Output of a DFT surrogate for real and hypothetical materials (not simulated directly)

- O4Pd2Rh [I4_1/a, no. 88]: ML-r²SCAN elastic shear modulus 60 GPa